Learned estimates of DFT results for possibly hypothetical materials (not calculations)

Within ML-hybrid DFT (HSE06), SnCdRb₂Te₄ [I4̄2m, No. 121] is found to have a static ε_r of 9.4.
Cu₂SiS₃ (010) on GaP (110) was studied in ML-r2SCAN+rVV10 (remark: this method failed a lab check), where its separation work equals 1.48 J/m^2.